Surrogate-model predictions

Pm-3m TmTl(111) on I-4 Ti3Ge(110) | estimated r²SCAN+rVV10 | work of separation: 2.4 J/m²
hexagonal AlN(10-10)/spinel ZnRh2O4(111) | estimated r²SCAN+rVV10 | work of separation: 3 J/m²